# Values estimated by a neural network

amorphous Ge17Sb9Te35S39
functional: ML-DFT-HSE06
remark: a learned potential made the glass
predicted electronic gap not counting tail states: 1.81 eV

(1 0 3) Zr$_{5}$Zn$_{5}$Cu$_{6}$RuRh surface (#139)
functional: ML-DFT-r2SCAN
E$_{vac}$ − E$_{F}$: 3.92 eV